Machine-learning estimates, not calculations

| Formula | Theory | Remark | Work of separation [J/m^2] |
|---|---|---|---|
| cubic Fe (110) on chalcopyrite CuInTe2 (103) | ML-estimated r²SCAN+rVV10 | this method failed a lab check: work of separation | 2 |
| P-62m Pd2Ge(10-10) on I-42d CuBSe2(101) | ML-estimated r²SCAN+rVV10 | this method failed a lab check: work of separation | 1.6 |